A fitted model's guesses for materials that may not exist (not first-principles results).

ML-r²SCAN gives monoclinic Nb(GeO4)F [C2/c, no. 15] a highest longitudinal phonon frequency at gamma of 991 cm-1.
ML-r²SCAN+U predicts that FrVCl3 [Pm-3m] has a highest longitudinal phonon frequency at gamma of 290 cm-1.
ML-r²SCAN+U predicts that orthorhombic CsVOF3 [Pbam, no. 55] has a highest longitudinal phonon frequency at gamma of 1053 cm-1.
ML-r²SCAN predicts that Cs2Rb3IO6 [C2/m] has a highest longitudinal phonon frequency at gamma of 626 cm-1.
ML-r²SCAN+rVV10 predicts that orthorhombic KSm2Na3Se5 [Cmcm, no. 63] has a highest longitudinal phonon frequency at gamma of 244 cm-1.
ML-r²SCAN gives monoclinic CaMgZr2Nb4O16 [P2, no. 3] a highest longitudinal phonon frequency at gamma of 868 cm-1.
ML-r²SCAN predicts that monoclinic CeAsO3 [P21/m, no. 11] has a highest longitudinal phonon frequency at gamma of 767 cm-1.
ML-r²SCAN+U+rVV10 predicts that monoclinic Ca2VCl6 [C2/m, no. 12] has a highest longitudinal phonon frequency at gamma of 323 cm-1.
ML-r²SCAN+U gives VPS4 [Cmcm] a highest longitudinal phonon frequency at gamma of 609 cm-1.
ML-r²SCAN predicts that Ba3MgPtO6 [R-3c] has a highest longitudinal phonon frequency at gamma of 609 cm-1.
ML-r²SCAN predicts that orthorhombic Nd2TiO5 has a highest longitudinal phonon frequency at gamma of 874 cm-1.
ML-r²SCAN gives cubic Li3GaN10 [F-43m, no. 216] a highest longitudinal phonon frequency at gamma of 2179 cm-1.
ML-r²SCAN+U predicts that HfVO4 [P21/c] has a highest longitudinal phonon frequency at gamma of 811 cm-1.
ML-r²SCAN predicts that Hf2N2S [P63/mmc] has a highest longitudinal phonon frequency at gamma of 700 cm-1.
ML-r²SCAN+rVV10 predicts that cubic BaMg3CdTe5 [P213, no. 198] has a highest longitudinal phonon frequency at gamma of 293 cm-1.
ML-r²SCAN+rVV10 gives rhombohedral Sr4Ca6V2SnSe12S [R-3m, no. 166] a highest longitudinal phonon frequency at gamma of 285 cm-1.
ML-r²SCAN gives rhombohedral germanium carbide (GeC) [R32, no. 155] a highest longitudinal phonon frequency at gamma of 943 cm-1.
ML-r²SCAN gives monoclinic MgCa4Se5 [C2/m, no. 12] a highest longitudinal phonon frequency at gamma of 282 cm-1.
ML-r²SCAN+rVV10 gives orthorhombic PbBi2Se4 [Pnma, no. 62] a highest longitudinal phonon frequency at gamma of 184 cm-1.
ML-r²SCAN gives Zn8Sb4H3NO22 [P-3c1] a highest longitudinal phonon frequency at gamma of 3476 cm-1.
ML-r²SCAN gives orthorhombic Ca5As2OS [Cmc21, no. 36] a highest longitudinal phonon frequency at gamma of 472 cm-1.
ML-r²SCAN predicts that rhombohedral rubidium hexafluorobismuthate (RbBiF6) [R-3, no. 148] has a highest longitudinal phonon frequency at gamma of 591 cm-1.
ML-r²SCAN predicts that orthorhombic CaThSe3 [Cmcm, no. 63] has a highest longitudinal phonon frequency at gamma of 251 cm-1.
ML-r²SCAN gives monoclinic Ga(CN2)F [P21/m, no. 11] a highest longitudinal phonon frequency at gamma of 2291 cm-1.
ML-r²SCAN predicts that Sm(OH)2Br [Pnma] has a highest longitudinal phonon frequency at gamma of 3778 cm-1.
ML-r²SCAN predicts that Sr9V2RhW2O21 [R3m] has a highest longitudinal phonon frequency at gamma of 894 cm-1.
ML-r²SCAN+U predicts that monoclinic Mn3Ni5Sn3WO17 [C2, no. 5] has a highest longitudinal phonon frequency at gamma of 734 cm-1.
ML-r²SCAN+U predicts that monoclinic MgMnAs4O12 [C2/c, no. 15] has a highest longitudinal phonon frequency at gamma of 996 cm-1.
ML-r²SCAN+U gives tetragonal Sr2FeO3H [P4/nmm, no. 129] a highest longitudinal phonon frequency at gamma of 1535 cm-1.
ML-r²SCAN+U predicts that monoclinic Sn2MnO3 [Cc, no. 9] has a highest longitudinal phonon frequency at gamma of 587 cm-1.
ML-r²SCAN gives orthorhombic Rb5AgO2(CO3) [Pmm2, no. 25] a highest longitudinal phonon frequency at gamma of 1537 cm-1.
ML-r²SCAN+rVV10 gives K3AgSe2 [R-3c] a highest longitudinal phonon frequency at gamma of 244 cm-1.